Rough figures, taken from calculations and perturbed at random.

Within the approximate HSE06 hybrid DFT approximation, the max. E$_{TS}$ over solute jumps for Te migration by the vacancy mechanism in SiC (F-43m, 3C, on Si's site, paired with a vacancy of Si, charge +1, unpaired electrons: 1) takes the value 5.3 eV.
For the (+/2+) thermodynamic transition level above the valence band edge for Ca on Al's site next to a vacancy of Al in alpha-Al2O3 (R-3c) (remark: Ca_Al–v_Al(+2) can rearrange into a lower defect; the host may rearrange around Ca_Al–v_Al(+2); Ca_Al–v_Al(+1) can rearrange into a lower defect; a lower state of Ca_Al–v_Al(+1) may be missing; Ca_Al–v_Al can rearrange into a lower defect), the approximate HSE06 hybrid DFT value is about 0.8 eV.
For a defect pair of scandium substituting for hafnium and strontium substituting for hafnium in ordered Hf$_{0.5}$Zr$_{0.5}$O$_{2}$ (Pc, No. 7, modeled as an ordered alloy), approximate HSE06 hybrid DFT gives the metastable (3-/2-) thermodynamic transition level below the conduction band edge as 3.84 eV.
For Al$_\text{i}$ diffusion in SeZn (1+ charge state), the approximate r2SCAN meta-GGA three-dimensional migration energy is 1.09 eV.
For reference, the approximate r2SCAN meta-GGA vacancy formation energy for gold-vacancy-assisted migration of gold-site vanadium in Au is about 0.49 eV.
For interstitial copper at the interface of Si$_{0.75}$Ge$_{0.25}$ grown on (110)-oriented silicon (0.6×10¹⁴ cm⁻²) (remark: the alloy is an ordered stand-in), the dopant segregation energy (interface minus Si bulk) at the approximate r2SCAN meta-GGA level of theory is 0.0 eV.
The value we adopt for the approximate r2SCAN meta-GGA impurity segregation energy (interface minus bulk In$_{0.5}$Ga$_{0.5}$As) of In$_{0.5}$Al$_{0.5}$As on (001) In$_{0.5}$Ga$_{0.5}$As with O substitution for As at the interface (1.44×10¹⁴ cm⁻²) is -1.00 eV.
As for a defect pair of strontium substituting for hafnium and tungsten substituting for hafnium in ordered Hf$_{0.5}$Zr$_{0.5}$O$_{2}$ (Pc, No. 7, modeled as an ordered alloy) (remark: the host may rearrange around Sr_Hf–W_Hf(+2)), the (0/2+) thermodynamic transition level above the valence band edge with approximate HSE06 hybrid DFT comes out at 1.19 eV.
We report the approximate HSE06 hybrid DFT impurity segregation energy (interface minus bulk In$_{0.5}$Ga$_{0.5}$P) for F as an interstitial at the interface of In0.5Al0.5P on In0.5Ga0.5P(001) (1.55×10¹⁴ per cm²) as -0.7 eV.
The approximate dielectric-dependent hybrid+SOC value of the valence-band edge of β-Al$_{0.25}$In$_{0.5}$Ga$_{1.25}$O$_{3}$ above that of β-Ga$_{2}$O$_{3}$ for β-Al0.25In0.5Ga1.25O3/β-Ga2O3 on β-Al0.5In0.25Ga1.25O3(−201) (remark: this method failed a lab check: barrier for holes) is about 0.42 eV.
When N on O's site next to a vacancy of Y in cubic Y2O3 (Ia-3) (remark: N_O–v_Y(-4) may not be converged) is treated with approximate r2SCAN meta-GGA, the (4-/3-) thermodynamic transition level above the valence band edge is 3.13 eV.
For Fe migration by the vacancy mechanism in InP (F-43m, zinc-blende, on In's site, paired with a vacancy of In, charge -3, unpaired electrons: 5), the approximate HSE06 hybrid DFT max. E$_{TS}$ over solute jumps is about 1.74 eV.
